{"formula": "film of Ta5B6 on SiGe(001)", "xc": "ML-r²SCAN with HSE06 band edges", "remark": "this method failed a lab check", "ΦBn [eV]": 0.7}
{"formula": "amorphous Ga72Ge28 oxide", "xc": "ML-r²SCAN+rVV10", "remark": "a learned potential made the glass", "ΔE_form [eV/atom]": -1.9}
{"formula": "Y-Mg-In compound Y3Mg2In9", "sg": "#71", "xc": "ML-r2SCAN meta-GGA", "estimated energy gap [eV]": 0.0}
{"formula": "V3GeN2", "sg": "#194", "case": "neutral N monovacancy, N-rich conditions", "xc": "ML-r2SCAN meta-GGA", "defect formation enthalpy ΔHf [eV]": 2.1}